tetragonal Ca2Cu4B3Si (No. 115) | ML-r²SCAN | reflectivity for light of wavelength 550 nm: 60.8 %
orthorhombic Zr5Os6Zn (No. 65) | ML-r²SCAN | reflectivity for light of wavelength 550 nm: 50.2 %
cubic Co2NbAl (No. 225) | ML-r²SCAN | reflectivity for light of wavelength 550 nm: 54.3 %
orthorhombic Sr2MgCu2Zn (No. 72) | ML-r²SCAN | reflectivity for light of wavelength 550 nm: 70.7 %